# Learned estimates of DFT results for real and hypothetical materials (not first-principles results)

We ran ML-r²SCAN on ordered MgTe₀.₅S₀.₅ (No. 136) and found that its electronic permittivity by r2SCAN is 4.43.

When RaSr₂Y₆O₁₂ (No. 174) is calculated with ML-HSE06, the electronic permittivity is 3.73.

We ran ML-HSE06 on Li3Sc2ZnPSe4S4 (P21) and found that its electronic permittivity is 5.25.

We ran ML-r²SCAN on Cs(H₂TeO₃)(HTeO₃) (No. 1) and found that its electronic permittivity by r2SCAN is 3.21.

When Ni₂Mn₃S₈ (No. 12) is calculated with ML-HSE06, on the structure from r2SCAN+U, the electronic permittivity is 13.1.

When Rb₃TlF₄ (No. 221) is calculated with ML-HSE06, the electronic permittivity is 2.37.

When Ba₂BiFeSe₅ (No. 62) is calculated with ML-r2SCAN and r2SCAN+rVV10, the electronic permittivity is 7.60.

When HgAl2S4 (I-4) is calculated with ML-r²SCAN, the electronic permittivity by r2SCAN is 5.24.

We ran ML-HSE06 on Lu2MnTe4 (Fd-3m) and found that its electronic permittivity is 7.38.

We ran ML-HSE06, on the structure from r2SCAN+rVV10 on YAgS₂ (No. 156) and found that its electronic permittivity in HSE06 is 5.90.

When NaVSi₂O₆ pyroxene is calculated with ML-HSE06, the electronic permittivity is 3.05.

We ran ML-r²SCAN on Li₃Be₂B₃Te₈ (No. 81) and found that its electronic permittivity by r2SCAN is 7.00.